formula	space group	method	remark	result
Sc-Ni-Ag compound Sc5Ni4Ag	P4/mmm	ML-r2SCAN meta-GGA	-	interband contribution to ε_2 at 3 eV 10.5
NbPt3Si	C2/m	ML-r2SCAN meta-GGA	-	visible light transmission (VLT) through a 10 nm film 18.4 %
Y-Pd-Ni compound YPd4Ni	F-43m	ML-r2SCAN meta-GGA	-	interband contribution to ε_2 at 1 eV 47.6
rubidium lithium iodide (RbLiI2)	R-3m	ML-r2SCAN meta-GGA	-	r2SCAN E_g w/o SOC 4.56 eV
KSH (potassium bisulfide)	P21/m	ML-r²SCAN+rVV10	-	κ_L,min 0.547 W/m·K
samarium tin oxide (Sm2SnO5)	Pnma	ML-r2SCAN meta-GGA	-	splitting of the top two valence bands 0.000 eV
NpSe	R-3m	ML-r2SCAN meta-GGA	-	C33 106 GPa
tetragonal dibarium magnesium disilicate	-	ML-r2SCAN meta-GGA	-	Fröhlich electron-phonon coupling parameter for holes 9.3
NbIr6Pt2	C2/m	ML-r2SCAN meta-GGA	-	D_calc 19.5 g cm⁻³
cerium niobium selenide (CeNb3Se9)	C2/m	ML-r²SCAN+U	-	universal anisotropy index (5G_V/G_R + K_V/K_R − 6) 2.76
dysprosium protactinium nickel boride (DyPaNi2B8)	Imm2	ML-r2SCAN meta-GGA	-	reflectivity (550 nm) 45.4 %
RbTl2PaF8	I-4m2	ML-r2SCAN meta-GGA	-	m_e* (∥ ab) 35 m_e
KSr2Y3TiO9	P-1	ML-HSE06 hybrid DFT	-	high-frequency polarizability α_∞ 25.4 Å³ per formula unit
scandium aluminum nickel oxide (ScAlNiO4)	Pm	ML-r2SCAN meta-GGA	-	vibrational Helmholtz free energy at 298 K 57 meV atom⁻¹
Pnma Fe3C(010) on Pnma CuSbS2(001)	-	ML-r²SCAN+rVV10	-	d_min (film–substrate) 2.18 angstrom
Ti16Nb7CrPtRh7	P1	ML-r2SCAN meta-GGA	-	interband contribution to ε_2 at 2 eV 29.8
barium strontium zinc fluoride (BaSrZn2F8)	I-4	ML-r2SCAN meta-GGA	-	maximum phonon wavenumber 505 cm⁻¹
Na(NH3)2NH2	C2221	ML-HSE06 hybrid DFT	-	reflectivity below the band gap 0.0443
P4N4F8	P21/c	ML-r²SCAN + spin-orbit coupling	-	conduction-electron spin splitting 0.0 meV
La-Rh-Ni compound La4Rh3Ni2	P-3m1	ML-r2SCAN meta-GGA	-	700–1350 nm absorption cross section per volume of a sphere in water in the small-particle limit 4.39 μm²/μm³
La3AgGeTeSe8	P1	ML-r²SCAN+rVV10	-	largest gap in the phonon spectrum 25 cm⁻¹
Cr3SbO	Pnma	ML-r2SCAN meta-GGA	-	root-mean-square Fermi velocity 2.33 ×10⁵ m/s
CuGe2O5	Pbam	ML-r2SCAN meta-GGA	-	vibrational Helmholtz free energy at 100 K 76.0 meV atom⁻¹
yttrium scandium oxide (Y4Sc2O)	I4/mmm	ML-r2SCAN meta-GGA	probably metallic, and in good metals electrons carry most of the heat	κ_L,min 0.678 W/m·K